These calculated values have been blurred a little, so none is exact.

Approximate HSE06 with spin–orbit coupling predicts the conduction band offset ΔE_c (positive if lower in Al₀.₆₂₅Ga₀.₃₇₅Sb) for an Al₀.₆₂₅Ga₀.₃₇₅Sb/Al₀.₃₁₂₅Ga₀.₆₈₇₅Sb heterostructure, strained to GaSb (001) to be -0.29 eV.
With approximate HSE06 with spin–orbit coupling, the conduction band offset ΔE_c (positive if lower in Al₀.₉₃₇₅Ga₀.₀₆₂₅As) for an Al₀.₉₃₇₅Ga₀.₀₆₂₅As/In₀.₃₇₅Ga₀.₆₂₅As₀.₃₁₂₅P₀.₆₈₇₅ heterostructure, strained to GaAs (001) is 0.06 eV.
Modelling InP/InAs on InP(001) with approximate HSE06 with spin–orbit coupling, one finds that the conduction band offset ΔE_c (positive if lower in InP) is about -0.50 eV.
The conduction band offset ΔE_c (positive if lower in AlAs₀.₃₁₂₅Sb₀.₆₈₇₅) for an AlAs₀.₃₁₂₅Sb₀.₆₈₇₅/In₀.₁₂₅Al₀.₈₇₅As heterostructure, strained to InP (001), according to approximate HSE06 with spin–orbit coupling, is -0.6 eV.
The conduction band offset ΔE_c (positive if lower in Al₀.₀₆₂₅Ga₀.₉₃₇₅Sb) obtained with approximate HSE06 with spin–orbit coupling for Al0.0625Ga0.9375Sb/InAs0.9375Sb0.0625 on GaSb(001) is about -0.73 eV.
In the approximate HSE06 with spin–orbit coupling description of AlAs/Cd0.25Mg0.75S0.9375Te0.0625 on GaAs(110) (remark: this method failed a lab check: barrier for electrons), the conduction band offset ΔE_c (positive if lower in AlAs) is -0.07 eV.
For a BaSnO₃/YLuO₃ heterostructure, strained to LaScO₃ (001) (remark: this method failed a lab check: barrier for electrons), approximate dielectric-dependent hybrid with spin–orbit coupling gives the conduction band offset ΔE_c (positive if lower in BaSnO₃) as 4.19 eV.
The conduction band offset ΔE_c (positive if lower in Zn₀.₄₃₇₅Mg₀.₅₆₂₅S₀.₈₇₅Se₀.₁₂₅) that approximate HSE06 with spin–orbit coupling assigns to a Zn₀.₄₃₇₅Mg₀.₅₆₂₅S₀.₈₇₅Se₀.₁₂₅/Ge heterostructure, strained to Ge (110) (remark: this method failed a lab check: barrier for electrons) is about -0.03 eV.
With exchange and correlation described by approximate HSE06 with spin–orbit coupling, the conduction band offset ΔE_c (positive if lower in GaAs₀.₈₇₅Sb₀.₁₂₅) for a GaAs₀.₈₇₅Sb₀.₁₂₅/AlAs₀.₈₇₅Sb₀.₁₂₅ heterostructure, strained to AlAs₀.₈₇₅Sb₀.₁₂₅ (001) is 0.2 eV.
The approximate HSE06 with spin–orbit coupling conduction band offset ΔE_c (positive if lower in In₀.₅Ga₀.₅P) for In0.5Ga0.5P/Al0.9375Ga0.0625As on GaAs(001) is about -0.28 eV.
According to approximate dielectric-dependent hybrid with spin–orbit coupling, the conduction band offset ΔE_c (positive if lower in β-Al₀.₂₅Ga₁.₇₅O₃) for a β-Al₀.₂₅Ga₁.₇₅O₃/β-Al₁.₅Ga₀.₅O₃ heterostructure, strained to β-Al₁.₂₅Ga₀.₇₅O₃ (2̄01) equals about 1.12 eV.
With approximate HSE06 with spin–orbit coupling, the conduction band offset ΔE_c (positive if lower in In₀.₈₁₂₅Ga₀.₁₈₇₅As) for an In₀.₈₁₂₅Ga₀.₁₈₇₅As/In₀.₄₃₇₅Al₀.₅₆₂₅As₀.₁₈₇₅Sb₀.₈₁₂₅ heterostructure, strained to InAs (001) is 0.96 eV.
System: InP0.875Sb0.125/Hg0.0625Cd0.9375S0.5Te0.5 on GaSb(110) (remark: this method failed a lab check: barrier for electrons); functional: approximate HSE06 with spin–orbit coupling; conduction band offset ΔE_c (positive if lower in InP₀.₈₇₅Sb₀.₁₂₅): 0.2 eV.
